# Predictions of a model fitted to DFT for materials that may not exist (not first-principles results)

When paired Al-on-Cu and Cu-on-Al antisites in CuAlSeS in I2_12_12_1 (charge: 0) is calculated with ML-DFT-r2SCAN, the energy to exchange two nearby atoms is 1.31 eV.